Compound; Symmetry; Method; Longitudinal elastic wave velocity (v_l) [km s⁻¹]
Ga₃Pd₄Zr₃; Pnma; ML-DFT-r2SCAN; 5.00
Al₃PdBa; Pm3̄m; ML-DFT-r2SCAN; 5.28
Al₈NiY₂; P4/mmm; ML-DFT-r2SCAN; 7.00
molybdenum monoboride; I4₁/amd; ML-DFT-r2SCAN; 8.51
GaPd₆Pt; P4/mmm; ML-DFT-r2SCAN; 4.45
VRhPdAu; P4mm; ML-DFT-r2SCAN; 4.54
Bi₈V₄Zr₃O₂₄; P6₃/mmc; ML-DFT-r2SCAN; 4.77
TiPt2Cu; I4/mmm; ML-r²SCAN+rVV10; 4.93
ScGe₄; P4/mbm; ML-DFT-r2SCAN; 4.72
Ga₂Rh₂Ba; I4/mmm; ML-DFT-r2SCAN; 3.85
CdThAsN; P1̄; ML-DFT-r2SCAN; 4.00
Ca2Mg3Al2; C2/m; ML-DFT-r2SCAN; 6.03
Ru₂NbTi₃; P4/mmm; ML-DFT-r2SCAN; 6.18
Hf₃Ga₄GeO₁₄; P3; ML-DFT-r2SCAN; 6.28
C₂H₂AgClTa₂S₂; Cm; ML-r²SCAN+rVV10; 3.40
Zr35TaNb9V28Rh; P4/mmm; ML-DFT-r2SCAN; 4.86